Pd(001)/MgF2(110) by ML-r²SCAN+rVV10 with HSE06 band edges => Schottky barrier height for electrons 3.41 eV
CaZn2(AsO4)2 (P2_1/c), antisite Zn on the Ca sublattice (Zn_Ca), optimal growth conditions for forming the defect by ML-r²SCAN with HSE06 band edges (remark: further charges may be stable) => formation energy (E_F = E_g/2) 0.80 eV
LaRh6Si4 (P-6m2) by ML-DFT-r2SCAN => free-carrier plasma frequency 3.20 eV
largely disordered Pb3V on amorphous ZrO2 by ML-DFT-r2SCAN (remark: a learned potential made the glass; this method failed a lab check) => Φ_m,eff 4.00 eV
Sr4Ta2Tl4S15 (P-6) by ML-r²SCAN+rVV10 => formation enthalpy -1.19 eV atom⁻¹
LaCs2Te4 (Cmcm) by ML-r²SCAN+rVV10 => G-modulus 10.1 GPa
C22H44N2O4 (P-1) by ML-r²SCAN+rVV10 => estimated bandgap 4.83 eV
Na2GeAs2 (Ibam), (101) surface, from the bulk band edges by ML-r²SCAN+rVV10 => ionization potential 3.81 eV
ScIr2Te6 (C2/m), (20-1) surface by an ML model of the study of adsorption in HSE06+D4 (starting from r²SCAN+rVV10's structures) => HSE06+D4 adsorption energy of sulfur -0.18 eV
Mn2PdPt3 (Pmc21), (010) surface by ML-DFT-r2SCAN => specific surface energy 1.92 J m-2
CdZn3S4 (P-43m), Ho-on-Cd substitution (Ho_Cd) by ML-DFT-HSE06 (remark: further charges may be stable; 4f levels left out) => (+1/0) donor level above the valence band 2.91 eV
PbGe2Te4 (C2/c), (1 0 0) surface by ML-r²SCAN+rVV10 => specific surface energy 0.22 J m-2
NaCeSe2 (R-3m) by ML-r²SCAN+rVV10 => effective mass of a hole (m*_h) 28.3 m0
Ca2TeBiO6 (P-1) by ML-r²SCAN+U => average electron effective mass 1.04 m0
La3FeP5 (Imma), neutral vacant Fe site (Va_Fe), Fe-rich regime by ML-DFT-r2SCAN => formation energy E_f 0.92 eV
HfMoO4 (C2/m) by ML-DFT-r2SCAN (remark: without LO-TO splitting) => highest phonon wavenumber at q = 0 (without LO–TO splitting) 782 1/cm
amorphous Al0.51Bi0.49O1.5 by ML-r²SCAN with HSE06's shift (remark: a learned potential made the glass; this method failed a lab check) => estimated Tauc bandgap E_g 3.62 eV
rhombohedral CaMgC2O6(10-14)/monoclinic InTaO4(010) junction by ML-r²SCAN+rVV10 (remark: this method failed a lab check) => interface separation energy 0.92 J m-2
KNbS2 (P6_3/mmc), neutral vacant S site (Va_S), S-rich regime by ML-DFT-r2SCAN => formation energy E_f 4.32 eV
amorphous niobium zirconium oxynitride (Zr/(Nb+Zr) = 0.31, N/(N+O) = 0.31) by ML-r²SCAN with HSE06's shift (remark: a learned potential made the glass; this method failed a lab check) => estimated Tauc bandgap E_g 3.14 eV
Rh(111) on WSi2(001) (molybdenum disilicide structure) by ML-r²SCAN+rVV10 (remark: this method failed a lab check) => work of interfacial separation per unit area 5.10 J m-2
In2AlN3 (Cmc2_1), C-on-N substitution (C_N) by ML-DFT-HSE06 (remark: further charges may be stable) => (0/-1) acceptor level above the valence band 1.09 eV
cubic PbS(111)/rhombohedral NaTlO2(10-14) junction by ML-r²SCAN+rVV10 (remark: this method failed a lab check) => interface separation energy 0.46 J m-2
LaAg2PuO2Te2 (P4mm), (1 1 2) surface by ML-DFT-r2SCAN => specific surface energy 0.58 J m-2
MnRu on amorphous ZrO2 by ML-DFT-r2SCAN (remark: a learned potential made the glass) => unrelaxed W_sep 2.24 J m-2
amorphous In0.42Hf0.25Zn0.22Sn0.11O1.57 by ML-r²SCAN+rVV10 (remark: a learned potential made the glass) => formation energy per atom -2.28 eV atom⁻¹
In(101)/LiAlO2(100) by ML-r²SCAN+rVV10 with HSE06 band edges => Schottky barrier height for electrons 2.12 eV
BaLaBiS4 (P21/m), (001) surface, from the bulk band edges by ML-DFT-HSE06 => ionization potential 4.18 eV
monolayer WSSe (Se side down) on Tl(0001) by ML-r²SCAN+rVV10 => unrelaxed work of adhesion 0.41 J m-2
ScCo10Sn14Ge2Rh3 (P6_3/mmc) by ML-DFT-r2SCAN => free-carrier plasma frequency 2.69 eV
ScIr3Si2 (P6/mmm), (10-10) surface by ML-DFT-r2SCAN => vacuum work function 4.44 eV
BeSnAs2 (I-42d), (1 1 0) surface by ML-DFT-r2SCAN => H adsorption energy (r2SCAN) -0.32 eV